Surrogate-model predictions (not first-principles results):

| formula | space group | method | result |
|---|---|---|---|
| NaUSe₄ | C2/c, #15 | ML-r2SCAN | r2SCAN-calculated ε_inf 9 |
| SrMoS₃ | P1̄, #2 | ML-r²SCAN+U and HSE06 | electronic dielectric constant 9 |
| LiFeSe₂ | R3̄m, #166 | ML-r²SCAN+U and PBEsol+U | electronic dielectric constant 15 |
| Ca₄SnTe₅ | P2₁/m, #11 | ML-r2SCAN | electronic dielectric constant 7.9 |
| K₃InSe₃ | P2₁/c, #14 | ML-r2SCAN | r2SCAN-calculated ε_inf 3.9 |
| germanium(II) fluoride | Pbcn, #60 | ML-r2SCAN | r2SCAN-calculated ε_inf 2.9 |
| CuHg₂NiF₈ | P1̄, #2 | ML-HSE06 | electronic dielectric constant 2.8 |
| BaMg₃TiN₄ | P2₁, #4 | ML-HSE06 | electronic dielectric constant 5.4 |